Estimated by a model fitted to DFT

Compound; Space group; System; Functional; Result
o-HfO2; Pca21; W-on-Hf substitution neighboring a Ni-on-Hf substitution; ML-estimated HSE06; binding energy of the complex (Ni(Hf)^{-} + W(Hf)^{2+} → (Ni(Hf)-W(Hf))^{+}, energy cost of separating the pair) 0.63 eV
4H-SiC; P63mc; diffusion of interstitial Fe, +3 charge state; surrogate HSE06; migration barrier 2.89 eV